{"compound": "SnO2-ZnO-In2O3-Ga2O3 glass (molar ratio 72.9:16.6:8.3:2.2)", "method": "ML-r2SCAN+rVV10", "remark": "a learned potential made the glass", "volumetric mass density [g/cm^3]": 6.51}
{"compound": "amorphous La34Hf30Sr27P9 oxide", "method": "ML-r2SCAN+rVV10", "remark": "a learned potential made the glass", "volumetric mass density [g/cm^3]": 6.29}
{"compound": "Ag90La5Se5 glass", "method": "ML-r2SCAN+rVV10", "remark": "a learned potential made the glass", "volumetric mass density [g/cm^3]": 8.51}
{"compound": "Ge58Te22Ga20 glass", "method": "ML-r2SCAN+rVV10", "remark": "a learned potential made the glass", "volumetric mass density [g/cm^3]": 5.38}